This document contains no calculations or measurements, only machine-learned estimates of what each named method would give. Some random noise has been added.

Our estimated HSE06 estimate of the pairing energy (isolated neutral defects minus neutral pair, positive if bound) for a pair of adjacent defects in Al2O3 (C2/m) comprising one Nb atom in place of a host Al atom and W at a site normally held by Al is 1.4 eV.
Estimated HSE06 | the nearest-neighbour pair of a single Mn interstitial and the Re_In substitutional defect in InGaZnO4 (P2/m) | pair dissociation energy (energy needed to split the neutral pair into isolated neutral defects) | 1.6 eV
Result for the Hf-on-Ti substitution immediately neighbouring an interstitial F atom in anatase TiO2, estimated HSE06 level, pair binding energy (energy of the isolated neutral defects minus that of the neutral pair): about 1.50 eV.
If you need the pairwise binding energy for the nearest-neighbour pair of the Se_O substitutional defect and an interstitial C atom in quartz-type GeO2 (remark: all defects neutral), estimated HSE06 gives -0.65 eV.
We report the estimated HSE06 pair binding strength (energy by which the neutral pair lies below its separate neutral constituents) for a complex of an interstitial W atom and interstitial Cr at nearest-neighbour separation in tetragonal SrTiO3 as about 2.77 eV.
In the case of the 1NN complex of a single Mn interstitial with B at an interstitial site in rutile GeO2, the defect binding energy (pair and separate parts all uncharged, positive means bound) from estimated HSE06 is -0.5 eV.
The estimated HSE06 functional places the pair binding energy (neutral charge states, negative if unbound) for the Mn interstitial immediately neighbouring N at an interstitial site in InGaAs2 (P-4m2) at 2.7 eV.
Estimated HSE06 | a complex of H occupying one O site and an extra Cl atom between lattice sites at nearest-neighbour separation in orthorhombic Si2N2O | binding energy (separated minus paired, all defects neutral) | about 2.58 eV
Question: For a complex of an extra F atom between lattice sites and an extra Al atom between lattice sites at nearest-neighbour separation in α-Al2O3 (remark: all defects neutral), what is the pairwise binding energy in estimated HSE06? Answer: about 6.6 eV.
The estimated HSE06 value of the defect-pair binding energy for the Ge monovacancy adjacent to Br on the O sublattice in quartz-type GeO2 (remark: all defects neutral) is 6.3 eV.
With estimated HSE06, the pair binding energy (energy of the isolated neutral defects minus that of the neutral pair) for one vanadium atom in place of a host Si atom and Mo at an interstitial site side by side in hafnon, HfSiO4 is 2.24 eV.
This section concerns the Ni interstitial and the N-on-O substitution in adjacent positions in the ZrSiO4 lattice (remark: all defects neutral), whose pairwise binding energy in estimated HSE06 is 4.4 eV.
The estimated HSE06 pair binding strength (energy by which the neutral pair lies below its separate neutral constituents) for S substituting for O and a single Re atom replacing Ti side by side in TiO2 (P42/mnm) is 1.5 eV.
With the estimated HSE06 functional, the pairwise binding energy for a single Au interstitial and the Sc_Ce substitutional defect side by side in fluorite CeO2 (remark: all defects neutral) works out to 1.80 eV.
In this work, the complex binding energy (sum of the two neutral formation energies minus that of the neutral pair) for interstitial Cr and Cl at a site normally held by C in adjacent positions in the SiC (P63mc) lattice at the estimated HSE06 level is about 1.58 eV.
Estimated binding energy (neutral pair relative to its separate neutral parts, positive if bound) for Mg substituting for Ga paired with an extra Na atom between lattice sites at nearest-neighbour distance in zinc-blende GaP (estimated HSE06): 2.4 eV.
Note on a defect pair in rock-salt MgO with one As atom in place of a host O atom next to F on the O sublattice: pair binding strength (energy by which the neutral pair lies below its separate neutral constituents) with estimated HSE06 is about 4.7 eV.
